crystal	symmetry	case	method	remark	result
ordered Ba0.5Sr0.5O2	P-42m	-	ML-r2SCAN+SOC	-	r2SCAN gap with the coupling 3.20 eV
RbGeBr3	R3m	-	ML-r2SCAN+rVV10 and r2SCAN	-	mean longitudinal polar phonon 20.5 meV
Zr2TiGeAsN	C2	-	ML-r²SCAN	-	longitudinal sound speed 6.32 km/s
BaZn2Cu4	P2/m	-	ML-r²SCAN	-	vibrational free energy (600 K) -198 meV/atom
Cu3As3Se2S	P4/mmm	-	ML-r2SCAN+rVV10	probably metallic, and in good metals electrons carry most of the heat	minimum lattice thermal conductivity 0.677 W/(m K)
GdTeI	Pmmn	-	ML-r2SCAN+rVV10	-	hole mass (along c) 3.7 m_e
Cs6AuCl5	C2/m	-	ML-r2SCAN+rVV10	-	hole density of states mass 12.1 m_e
Pd6ZnAl5	Cmmm	-	ML-r²SCAN	-	colour CIELAB (L*) 80.1
LiErSn	P6_3mc	-	ML-r²SCAN	-	permittivity at 633 nm (ε1) 3.9
MgHfN2	I4_1/amd	-	ML-r²SCAN	-	hole mass (in the ab plane) 0.50 m_e
Ca6Al22Ni9Pd	P-6m2	-	ML-r²SCAN	-	states at Fermi level 0.390 per eV per atom
C15H15BrN4O4	P-1	-	ML-r2SCAN+rVV10 shifted to the HSE06 gap	-	onset of direct absorption at 10 per μm 3.52 eV
ZnBeSe2	Cm	neutral Se-site vacancy (V_Se)	ML-r2SCAN+rVV10	-	change of the net moment by a vacancy -0.002 μB
CuBe6ZnO8	P4/mmm	-	ML-HSE	-	reflectance below the gap 0.084
SnMn5Cl12	C2/m	-	ML-r2SCAN+U+rVV10 shifted to the HSE06 gap	-	onset of direct absorption at 10 per μm 5.00 eV
ordered Mg0.5Zn0.5Te	P3m1	(11-20) slab, from the bulk band edges	ML-HSE	-	electron affinity 3.52 eV